tetragonal Ca₃BN₃(110)/trigonal MgBr₂(0001) stack / ML-r2SCAN+rVV10 with HSE06 band edges / valence band offset of the film with respect to the substrate: 5.04 eV
TiAlNaO₄ [Pmc2₁] / ML-r2SCAN / formation energy per atom: -3.05 eV/atom